The numbers that follow are not calculations or measurements: all are machine-learned estimates of what the specified method would give. Some random noise has been added.

For fluorite CeO2 with Bi at a site normally held by O sitting right next to Sr substituting for Ce, ML-HSE06 gives the binding energy (cost of moving the two defects far apart, all species neutral) as 1.72 eV.
Checked the ML-r2SCAN interfacial work of separation (both surfaces relaxed, impurity retained by the one that binds it more strongly) for TiO2-ended cubic perovskite-type SrTiO3(001) covered first with 2.2 Cl atoms per square nanometre and then with Au(111) (remark: not checked against measurements) and got about 0.2 J/m2.
The table lists the ML-HSE06 pair binding strength (energy by which the neutral pair lies below its separate neutral constituents) for one Li atom in an interstitial position immediately neighbouring a single O interstitial in cuprite Cu2O as about 1.5 eV.
When a defect pair in InGaZnO4 (P2/m) with Ge on the Zn sublattice next to a vacant In site is treated with ML-HSE06, the pair stabilization energy (energy saved by combining two neutral defects into a neutral complex) is 4.3 eV.
Our ML-r2SCAN estimate of the work of separation (relaxed, with the impurity staying on whichever surface gives the lower energy) for Ir(111) on PtCoO2(01-12) (delafossite structure) with an amount of N equivalent to 2/3 ML trapped beneath the film (remark: not checked against measurements) is 0.8 J/m².
Result for the 1NN complex of B at a site normally held by Ge with one Pt atom in place of a host Ge atom in GeO2 (P3121), ML-HSE06 level, neutral complex binding energy: about 2.4 eV.
Q: What is the ML-r2SCAN segregation energy for the Ni_i defect in the interfacial region of RuO2 (rutile type)/Si(001) (remark: an idealized interface)? A: about -0.5 eV.
